Neural-network predictions for known or invented materials

| formula | symmetry | functional | bulk resistivity at room temperature [μΩ·cm] |
|---|---|---|---|
| SrScMn2In2 | P4/mbm, #127 | ML-DFT-r2SCAN | 79 |
| Sc3Ge2 | P4/mbm, #127 | ML-PBEsol+SOC | 73 |
| LuHfZnGa3Pt10 | R-3m, #166 | ML-DFT-r2SCAN | 26.0 |
| ordered Ba0.75Sr0.25Mg | P4/mmm, #123 | ML-DFT-PBEsol | 39.2 |
| Cu2GeO3 | Imm2 | ML-PBEsol+SOC | 60 |
| Nd7Lu2Al15Os3Rh14 | P-6m2 | ML-DFT-r2SCAN | 55 |
| Mn2NTe | P6_3/mmc, #194 | ML-DFT-r2SCAN | 74 |
| Ca5SnP | P4/mmm | ML-PBEsol+SOC | 50 |
| Ta5Nb5In2C8 | P4/nmm | ML-DFT-PBEsol | 33.3 |
| V3GaC | Cmcm, #63 | ML-DFT-r2SCAN | 73 |
| Hf2Fe2Al | Immm, #71 | ML-DFT-r2SCAN | 53 |
| Ba5Rh3N3 | P-62m, #189 | ML-DFT-PBEsol | 29.8 |
| Zr3Mn7AuC2 | I4cm, #108 | ML-DFT-r2SCAN | 118 |
| Sm2NiAs2 | P6_3/mmc, #194 | ML-DFT-r2SCAN | 63 |
| YTi4CuNi3Pd3 | I-4, #82 | ML-DFT-r2SCAN | 84 |
| AuSnAs | C2 | ML-PBEsol+SOC | 49 |
| NiV3O6 | Ia-3, #206 | ML-DFT-r2SCAN | 90 |
| Sc4ZrN3 | R-3m | ML-DFT-r2SCAN | 43.8 |
| Sc8AlSeN8 | Fm-3m, #225 | ML-DFT-r2SCAN | 25.4 |
| MnFeCo2C2 | R3m | ML-DFT-r2SCAN | 45.5 |
| Ta3Ti2Ir4N3O6 | P-6m2, #187 | ML-DFT-r2SCAN | 24.5 |
| Mn6Ga2BC | P3m1 | ML-DFT-r2SCAN | 80 |
| IrV3Te8 | C2/m, #12 | ML-DFT-r2SCAN | 138 |
| NaMgAl3 | I-4m2, #119 | ML-DFT-r2SCAN | 14.8 |